* BaNiIrP2 (space group I-4m2), neutral Ir-site vacancy (V_{Ir}), Ir-rich conditions: ML-DFT (r2SCAN) energy of formation 1.27 eV
* β-tellurium trioxide, N atom occupying a Te lattice site (N_{Te}): ML-hybrid DFT (HSE06) (remark: further charges may be stable) ε(0/−) − Ev 1.97 eV
* fcc elemental silver, Sn in dilute solid solution: ML-DFT (r2SCAN) enthalpy of dissolution of the solute from its elemental form 0.04 eV
* LuTaO4(010) grown on AgScSe2(0001), fit 2: ML-r2SCAN+rVV10 with HSE06 band edges valence band offset ΔEv (positive if lower in the substrate) -4.61 eV
* Na8Sb2WSe2S10 (space group P2): ML-optB86b-vdW ΔEf -0.85 eV atom⁻¹
* VN(100)/HoSe2(100) (P21/c): ML-r2SCAN+rVV10 with HSE06 band edges (remark: this method failed a lab check; 4f levels left out) n-type Schottky barrier height -0.26 eV
* InP/ZnSe0.0625Te0.9375 on InP(110): ML-HSE06 with spin–orbit coupling (remark: this method failed a lab check) valence band offset ΔEv (positive if lower in the second layer) -0.49 eV
* Cs2Si (space group P4/nmm): ML-hybrid DFT (HSE06) estimated band gap 0.00 eV
* Ca2InH4 (space group I4/mcm): ML-r2SCAN+rVV10 bulk modulus B 43.5 GPa
* ZnGeO2 (space group Pna21), (100) face, from the bulk band edges: ML-DFT (r2SCAN) valence band maximum below the vacuum level 5.74 eV
* Nb4InC2As (space group P-6m2): ML-DFT (r2SCAN) estimated band gap 0.00 eV
* bilayer FeTe2: ML-r2SCAN+rVV10 (remark: this method failed a lab check) interlayer separation energy 0.446 J/m2
* Mg2AlTe2S (space group P212121): ML-r2SCAN+rVV10 ΔEf -0.96 eV atom⁻¹
* Ba6Hf5TiO18 (space group C2/m), (11-2) surface: ML-DFT (r2SCAN) specific surface energy 1.31 J/m2
* LiAsSe2 (space group Cc), Ir atom occupying an As lattice site (Ir_{As}): ML-hybrid DFT (HSE06) (remark: further charges may be stable) ε(0/−) − Ev 0.90 eV
* RbMg2Zn2Sb3 (space group Pmmm): ML-r2SCAN+rVV10 estimated band gap 0.31 eV